Crystal; Method; Remark; Result
P63/mmc ScAl3C3(0001) on C2/c Nb2O5(100); ML-r2SCAN+rVV10 with HSE06 band edges; -; VBO (ScAl3C3 − Nb2O5) 4.0 eV
Fm-3m KF(100) on I41/a CaZnF4(001); ML-r2SCAN+rVV10 with HSE06 band edges; -; VBO (KF − CaZnF4) 0.7 eV
CuGaO2 (11-20) (R-3m) covered by KAs (010) (P212121); ML-r2SCAN+rVV10 with HSE06 band edges; -; VBO (KAs − CuGaO2) 1.4 eV
CdAs2 (100) (I4122) covered by LiI (100) (Fm-3m); ML-r2SCAN+rVV10 with HSE06 band edges; -; VBO (LiI − CdAs2) -1.6 eV
SnO2 (100) (P42/mnm) covered by RbNdSe2 (10-14) (R-3m); ML-r2SCAN+rVV10 with HSE06 band edges; 4f levels left out; VBO (RbNdSe2 − SnO2) 2.7 eV
F-43m LiZnN(110) on I23 Bi12SiO20(110); ML-r2SCAN+rVV10 with HSE06 band edges; -; VBO (LiZnN − Bi12SiO20) 1.6 eV
BiInO3 (010) (Pna21) covered by MgF2 (101) (P42/mnm), lattice match 2; ML-r2SCAN+rVV10 with HSE06 band edges; -; VBO (MgF2 − BiInO3) -3.3 eV
CuAlS2 (101) (I-42d) covered by LiCl (100) (Fm-3m), lattice match 2; ML-r2SCAN+rVV10 with HSE06 band edges; -; VBO (LiCl − CuAlS2) -3.0 eV
CaCN2 (01-12) (R-3m) covered by MgWO4 (110) (P2/c); ML-r2SCAN+rVV10 with HSE06 band edges; -; VBO (MgWO4 − CaCN2) -2.3 eV
In6S7 (100) (P21/m) covered by InP (110) (F-43m); ML-r2SCAN+rVV10 with HSE06 band edges; -; VBO (InP − In6S7) -0.6 eV
SrS (100) (Fm-3m) covered by BaSi2O5 (100) (Pnma); ML-r2SCAN+rVV10 with HSE06 band edges; -; VBO (BaSi2O5 − SrS) -2.5 eV
P21 HfZrO4(001) [ferroelectric hafnia (100)] on R-3m Ba3Nb2O8(01-12); ML-r2SCAN+rVV10 with HSE06 band edges; -; VBO (HfZrO4 − Ba3Nb2O8) -0.1 eV